ML estimates (not calculations):

[ML-r²SCAN+rVV10] C4H20MnN4Se2 (space group C2/c), point defect Vac_N[0], at the N-rich extreme: defect formation energy = 1.6 eV